Estimated by a model fitted to DFT

{"formula": "cubic YMg(111) on orthorhombic potassium cuprate(III) (110)", "xc": "ML-predicted r2SCAN+rVV10", "remark": "this method failed a lab check: work of separation", "work of separation per unit area [J/m²]": 3.9}
{"formula": "Cmcm Nb2B3(010) on Pm-3m YbHg(100)", "xc": "ML-predicted r2SCAN+rVV10", "work of separation per unit area [J/m²]": 2.6}
{"formula": "cubic scandium arsenide (100) on bcc niobium(110)", "xc": "ML-predicted r2SCAN+rVV10", "work of separation per unit area [J/m²]": 3}
{"formula": "zinc-blende beryllium telluride (110) on tetragonal copper indium diselenide (110)", "xc": "ML-predicted r2SCAN+rVV10", "work of separation per unit area [J/m²]": 1.1}
{"formula": "L21 Co2MnSn(100) on cubic sodium selenide (111)", "xc": "ML-predicted r2SCAN+rVV10", "remark": "this method failed a lab check: work of separation", "work of separation per unit area [J/m²]": 0.9}
{"formula": "tetragonal Ta2Ni(110) on hexagonal Y5Ge3(0001)", "xc": "ML-predicted r2SCAN+rVV10", "work of separation per unit area [J/m²]": 3.6}
{"formula": "monoclinic CuAl(10-1) on orthorhombic tantalum(V) nitride (001)", "xc": "ML-predicted r2SCAN+rVV10", "remark": "this method failed a lab check: work of separation", "work of separation per unit area [J/m²]": 2.4}
{"formula": "Fm-3m NaI(110) on Cmcm YBO3(100)", "xc": "ML-predicted r2SCAN+rVV10", "work of separation per unit area [J/m²]": 1.1}
{"formula": "tetragonal copper dialuminide (110) on cubic indium phosphide (111)A", "xc": "ML-predicted r2SCAN+rVV10", "remark": "this method failed a lab check: work of separation", "work of separation per unit area [J/m²]": 1.7}
{"formula": "fcc rhodium(111) on orthorhombic SrSn(001)", "xc": "ML-predicted r2SCAN+rVV10", "work of separation per unit area [J/m²]": 2.4}
{"formula": "cubic ZrMo2(100) on fcc palladium(110)", "xc": "ML-predicted r2SCAN+rVV10", "work of separation per unit area [J/m²]": 5.4}
{"formula": "orthorhombic Y4C5(110) on cubic scandium monoselenide (100)", "xc": "ML-predicted r2SCAN+rVV10", "work of separation per unit area [J/m²]": 1.2}
{"formula": "β′-NbRu(110) on tetragonal dimolybdenum boride (101)", "xc": "ML-predicted r2SCAN+rVV10", "work of separation per unit area [J/m²]": 5.3}
{"formula": "orthorhombic zirconium digermanide (010) on L12 HfIr3(110)", "xc": "ML-predicted r2SCAN+rVV10", "work of separation per unit area [J/m²]": 5.2}
{"formula": "cubic LaZn(110) on monoclinic lutetium tantalate (010)", "xc": "ML-predicted r2SCAN+rVV10", "remark": "this method failed a lab check: work of separation", "work of separation per unit area [J/m²]": 1.1}
{"formula": "hexagonal magnesium(10-10) on hexagonal hafnium(10-11)", "xc": "ML-predicted r2SCAN+rVV10", "work of separation per unit area [J/m²]": 2.4}
{"formula": "P63/mmc PtSb(10-11) on Fm-3m Ni(110)", "xc": "ML-predicted r2SCAN+rVV10", "work of separation per unit area [J/m²]": 3.1}
{"formula": "P63/mcm Zr5Al3C(10-10) on Pnma Sb2Se3(101)", "xc": "ML-predicted r2SCAN+rVV10", "remark": "this method failed a lab check: work of separation", "work of separation per unit area [J/m²]": 2.2}
{"formula": "hexagonal LaZn5(11-21) on orthorhombic diniobium carbide (100)", "xc": "ML-predicted r2SCAN+rVV10", "work of separation per unit area [J/m²]": 3.5}
{"formula": "tetragonal Ga2AsP(100) [zincblende (110)] on Th3P4-type Th3Sb4(110)", "xc": "ML-predicted r2SCAN+rVV10", "work of separation per unit area [J/m²]": 1.1}
{"formula": "L12 trinickel silicide (111) on hexagonal scandium diboride (10-11)", "xc": "ML-predicted r2SCAN+rVV10", "work of separation per unit area [J/m²]": 3.6}
{"formula": "rhombohedral trinickel diselenide (01-12) on trigonal CaMg2Bi2(0001)", "xc": "ML-predicted r2SCAN+rVV10", "remark": "this method failed a lab check: work of separation", "work of separation per unit area [J/m²]": 0.5}
{"formula": "orthorhombic indium monosulfide (101) on cubic cadmium selenide (110)", "xc": "ML-predicted r2SCAN+rVV10", "work of separation per unit area [J/m²]": 0.4}
{"formula": "P21/m V2O5(001) on Cmcm CaPtO3(010)", "xc": "ML-predicted r2SCAN+rVV10", "work of separation per unit area [J/m²]": 1.8}